Predictions of a model fitted to DFT for materials that may not exist (not calculations):

With ML-r2SCAN, we obtain for monoclinic Zn2Sn11Sb3F39 (#4) a mh* along c of 6.9 m_e.
Calculations on monoclinic Cs4Ca6Si2Se13 (#12) with ML-r2SCAN+rVV10 yield a first-moment Debye temperature of 277 K.
With ML-r2SCAN+rVV10 with HSE06 band edges, we obtain for interstitial Mo in Zn2TeSe (P-4m2) (in the growth that favours it most) (remark: further charges may be stable) a charge-state +1 formation energy (EF at the VB maximum) of 2.45 eV.
Calculations on orthorhombic NaGaZrO4 (#33) with ML-HSE06 yield an estimated Eg^dir of 5.48 eV.
Calculations on orthorhombic Cs2AuSb (#63) with ML-r2SCAN+rVV10 and r2SCAN yield a hole polaron stabilization energy of 26.1 meV.
With ML-r2SCAN, we obtain for V3AuCo (Cmcm) a wavelength of the dip in R(λ) of 533 nm.
Calculations on orthorhombic Si6Co2In (#71) with ML-r2SCAN yield an interband contribution to ε2 at 5 eV of 14.5.
With ML-r2SCAN, we obtain for trigonal La5Al7Fe (#143) an rms electron group velocity at EF of 2.04 ×10⁵ m/s.
Calculations on monoclinic FrSiBiO4 (#11) with ML-r2SCAN shifted to the HSE06 gap yield a static electronic birefringence of 0.057.
With ML-r2SCAN+rVV10 shifted to the HSE06 gap, we obtain for hexagonal RbAgBrF (#187) a photon energy hν at the 1 per micron onset of direct absorption of 3.28 eV.
Calculations on Y2AgPt (Pmc21) with ML-r2SCAN yield an interband contribution to ε2 at 1.5 eV of 18.7.
Calculations on SrHfTi5AlSn3 (I4/mmm) with ML-r2SCAN yield a largest intraband plasma frequency of 2.61 eV.